Machine-learning estimates, not calculations

When Pt(111) on TiAl-ended Ti3AlN(001) (antiperovskite structure) is calculated with ML-estimated r²SCAN+rVV10 (remark: this method has passed no lab check, and failed one on pairs that react), the interface separation energy is 4.99 J m-2.
We ran ML-estimated r²SCAN+rVV10 on P6/mmm ThNi2(0001) covered by P63/mmc Ti3Al(10-10) and found that its work of separation per unit area is 4.53 J m-2.
When the Y(0001)–diamond-type C(110) interface is calculated with ML-estimated r²SCAN+rVV10 (remark: this method failed its lab check), the interface separation energy is 4.72 J m-2.
We ran ML-estimated r²SCAN+rVV10 on P-3m1 MgI2(0001) covered by Pnma Ru2Si(001) (remark: this method failed a lab check: work of separation) and found that its work of separation per unit area is 0.35 J m-2.
We ran ML-estimated r²SCAN+rVV10 on P-3m1 Pr2O3(0001) covered by Immm Nb3B4(001) (remark: this method failed a lab check: work of separation) and found that its work of separation per unit area is 2.1 J m-2.
We ran ML-estimated r²SCAN+rVV10 on R-3c LaAlO3(10-14) covered by P2/c GdTaO4(001) and found that its work of separation per unit area is 1.7 J m-2.
When P-4m2 Si3Ge(112) [diamond structure (110)] covered by F-43m ZnS(100) is calculated with ML-estimated r²SCAN+rVV10, the work of separation per unit area is 1.68 J m-2.
We ran ML-estimated r²SCAN+rVV10 on R-3m Tl2O(0001) covered by Pm-3n Cr3Si(111) (remark: this method failed a lab check: work of separation) and found that its work of separation per unit area is 1.5 J m-2.
We ran ML-estimated r²SCAN+rVV10 on P-3m1 BaMg2Bi2(0001) covered by P-421m BaSe3(100) and found that its work of separation per unit area is 0.78 J m-2.
We ran ML-estimated r²SCAN+rVV10 on Pm-3m BaSnO3(110) covered by Pm-3m BaZrO3(110) and found that its work of separation per unit area is 3.34 J m-2.
We ran ML-estimated r²SCAN+rVV10 on Fd-3m HfW2(111) covered by R-3m PtTe(0001) and found that its work of separation per unit area is 2.72 J m-2.
When P2/c ScTaO4(110) covered by I-42d SiO2(001) is calculated with ML-estimated r²SCAN+rVV10, the work of separation per unit area is 2.04 J m-2.